Output of a DFT surrogate for real and hypothetical materials.

With ML-r²SCAN, we obtain for a (10-12) slab of TiMoSi (space group No. 194) an E_vac − E_F of 4.32 eV.
Calculations on a (100) slab of Pd2SnBi (space group No. 59) with ML-r2SCAN+rVV10 yield an E_vac − E_F of 4.53 eV.